ML estimates for materials that may not exist (not simulated directly)

crystal; functional; shortest distance across the interface [Å]
Fm-3m Al(100) on I41/amd TmAg2O2(101), fit 2; ML-r2SCAN+rVV10; 1.8
Pd(110)/PbSe(110) stack; ML-r2SCAN+rVV10; 2.5
Cmcm TiSi2(021) on R-3c GaF3(01-12); ML-r2SCAN+rVV10; 1.7
YB4(100)/InSe(0001) (P-6m2) stack; ML-r2SCAN+rVV10; 2.1
FeRh(110)/PtSi(100) stack; ML-r2SCAN+rVV10; 2.2
AlB2-type YSi2(11-20)/Ru(10-10) stack; ML-r2SCAN+rVV10; 2.3
SnO(001)/NiO(100) stack; ML-r2SCAN+rVV10; 2.9
RuAl(110)/ZnAl2Se4(100) stack; ML-r2SCAN+rVV10; 2.4
Nb(111)/trigonal La2O3(01-11) stack; ML-r2SCAN+rVV10; 2.0
I4/mmm ZrH2(101) on P-3m1 Tm2O2S(01-11); ML-r2SCAN+rVV10; 2.2
PdCoO2(01-15)/Pt6Si5(001) stack; ML-r2SCAN+rVV10; 1.7
P-43m Cu3TaSe4(110) on I-42d CuGaS2(110); ML-r2SCAN+rVV10; 2.2